{"formula": "barium orthosilicate (Ba₂SiO₄)", "sg": "R-3, no. 148", "xc": "ML-HSE06", "electronic dielectric constant": 3.05}
{"formula": "CsZnBi", "sg": "Cmcm", "xc": "ML-HSE06", "electronic dielectric constant": 8.0}
{"formula": "calcium metasilicate (CaSiO₃)", "sg": "C2, no. 5", "xc": "ML-r²SCAN", "r2SCAN-calculated ε_inf": 2.69}
{"formula": "CoAlCl₆", "sg": "C2, no. 5", "xc": "ML-r²SCAN+U+rVV10 and HSE06", "electronic dielectric constant": 3.68}
{"formula": "Ga5As3Se3", "sg": "Pmm2", "xc": "ML-r²SCAN", "r2SCAN-calculated ε_inf": 8.9}
{"formula": "BeInGaTe₄", "sg": "I-4, no. 82", "xc": "ML-r²SCAN", "r2SCAN-calculated ε_inf": 8.7}
{"formula": "LaYTe₂F₂", "sg": "P4mm, no. 99", "xc": "ML-HSE06", "electronic dielectric constant": 7.05}
{"formula": "Ga3AlN4", "sg": "P3m1", "xc": "ML-r²SCAN", "r2SCAN-calculated ε_inf": 5.07}